Surrogate-model predictions

1. Ba4As2O (001) (I4/mmm) covered by Y2C (10-14) (R-3m): surrogate r2SCAN+rVV10 (remark: this method failed a lab check: work of separation) work of separation 0.8 J/m²
2. R-3m Ti8C5(01-15) on I41/amd ZrSiO4(100): surrogate r2SCAN+rVV10 (remark: this method failed a lab check: work of separation) work of separation 1.6 J/m²
3. Pm-3m LuMg(111) on R3c LiTaO3(11-20): surrogate r2SCAN+rVV10 (remark: this method failed a lab check: work of separation) work of separation 2 J/m²
4. La (111) (Fm-3m) covered by Sb2Te (0001) (P-3m1): surrogate r2SCAN+rVV10 work of separation 2 J/m²
5. I4/mmm Gd2BiO2(001) on P63/mcm Hf5Ge3(10-10): surrogate r2SCAN+rVV10 work of separation 2.8 J/m²
6. I4/mmm Pt2Si(100) on Imma NiFe2O4(100) [spinel (110)]: surrogate r2SCAN+rVV10 (remark: this method failed a lab check: work of separation) work of separation 1.7 J/m²
7. Pnma IrSi(010) on Pm-3m Cu3Au(110): surrogate r2SCAN+rVV10 work of separation 3 J/m²
8. BaTiO3 (210) (P4mm) covered by TiW (111) (Fd-3m) [bcc (111)]: surrogate r2SCAN+rVV10 (remark: this method failed a lab check: work of separation) work of separation 2.7 J/m²
9. P42/nmc ZrO2(001) on P42/nmc HfO2(001): surrogate r2SCAN+rVV10 work of separation 2.6 J/m²
10. KNdTe2 (0001) (R-3m) covered by Ba2PCl (0001) (R-3m): surrogate r2SCAN+rVV10 work of separation 0.3 J/m²
11. Cr2AlC (0001) (P6_3/mmc) covered by V3Sb (100) (Pm-3n): surrogate r2SCAN+rVV10 work of separation 4.5 J/m²
12. P63/mmc Ru2B3(10-12) on P63/mmc Sr(10-10): surrogate r2SCAN+rVV10 work of separation 2.7 J/m²
13. BaMoO3 (111) (Pm-3m) covered by Pd2Si (11-21) (P-62m): surrogate r2SCAN+rVV10 work of separation 2.8 J/m²
14. R-3m PtCoO2(11-20) on Immm RbO(013): surrogate r2SCAN+rVV10 (remark: this method failed a lab check: work of separation) work of separation 0.4 J/m²
15. Y2S3 (10-1) (P2_1/m) covered by SrCaGe (001) (Pnma): surrogate r2SCAN+rVV10 work of separation 0.9 J/m²
16. Sr2Si (001) (Pnma) covered by PdCoO2 (0001) (R-3m): surrogate r2SCAN+rVV10 (remark: this method failed a lab check: work of separation) work of separation 3.5 J/m²
17. TiO (001) (C2/m) covered by Ir (111) (Fm-3m): surrogate r2SCAN+rVV10 work of separation 4 J/m²
18. Fm-3m Cu(111) on Fd-3m YNi2(110): surrogate r2SCAN+rVV10 work of separation 3.4 J/m²
19. DyCl3 (021) (Cmcm) covered by CaO (100) (Fm-3m): surrogate r2SCAN+rVV10 work of separation 0.4 J/m²
20. Ta2Ni (110) (I4/mcm) covered by TbHg (100) (Pm-3m): surrogate r2SCAN+rVV10 work of separation 3.7 J/m²
21. Fm-3m Al(111) on P63/mcm Sc5Ge3(10-10): surrogate r2SCAN+rVV10 work of separation 2.4 J/m²
22. P4/nmm HfSiS(001) on Fm-3m VH2(110): surrogate r2SCAN+rVV10 work of separation 1.1 J/m²
23. P63mc ZnO(11-20) on I-4 ZnGa2Se4(100): surrogate r2SCAN+rVV10 work of separation 0.4 J/m²
24. SrBi2Ta2O9 (100) (Cmc2_1) covered by CuMnAs (001) (P4/nmm): surrogate r2SCAN+rVV10 (remark: this method failed a lab check: work of separation) work of separation 1.7 J/m²
25. HfO2 (110) (Fm-3m) covered by GdTaO4 (001) (P2/c): surrogate r2SCAN+rVV10 work of separation 1.8 J/m²
26. ZrS2 (0001) (P-3m1) covered by IrGe4 (10-11) (P3_121): surrogate r2SCAN+rVV10 (remark: this method failed a lab check: work of separation) work of separation 0.5 J/m²
27. Si2CN4 (100) (Aea2) covered by Ta5Si3 (110) (I4/mcm): surrogate r2SCAN+rVV10 (remark: this method failed a lab check: work of separation) work of separation 2.6 J/m²
28. PbZrO3 (001) (Pbam) covered by LaMg (110) (Pm-3m): surrogate r2SCAN+rVV10 (remark: this method failed a lab check: work of separation) work of separation 1.6 J/m²
29. MgAl2O4 (100) (Fd-3m) covered by TiAl (110) (P4/mmm): surrogate r2SCAN+rVV10 (remark: this method failed a lab check: work of separation) work of separation 2.5 J/m²
30. Sc2C (01-11) (P-3m1) covered by ZrSiS (001) (P4/nmm): surrogate r2SCAN+rVV10 work of separation 1.5 J/m²
31. Fm-3m PtIn2(111) on P6/mmm NbAu2(11-20): surrogate r2SCAN+rVV10 work of separation 2.4 J/m²
32. Fdd2 Ba3P4(010) on Immm Li2PdO2(001): surrogate r2SCAN+rVV10 work of separation 0.7 J/m²